Estimates, from a fitted model

Columns: ML-estimated band-gap energy [eV]; ML-estimated Debye temperature [K]; ML-estimated atomic volume [Å³]
CuSbPbS1.51Se1.49 | 1.04, 190, 24
Co<sub>0.7</sub>Ru<sub>0.3</sub>As<sub>2.92</sub> (space group Im-3, no. 204) | 0.36, 410, 17.2
K<sub>3</sub>NaZr<sub>3</sub>Se<sub>8</sub> (space group P4/nbm, no. 125) | 1.75, 200, 28
Rb<sub>10</sub>Hg<sub>4</sub>Si<sub>4</sub>S<sub>17</sub> | 2.81, 160, 29
Cu<sub>1.87</sub>Ag<sub>0.05</sub>O<sub>0.99</sub>N<sub>0.09</sub> | 2.39, 200, 13.1
KEuSiO<sub>4</sub> | 3.36, 380, 14.2
KIn0.4Pr0.6S2 | 3.12, 250, 27
Zn<sub>1.007</sub>Te<sub>0.945</sub>Sb<sub>0.0392</sub>Bi<sub>0.0098</sub> | 1.97, 220, 28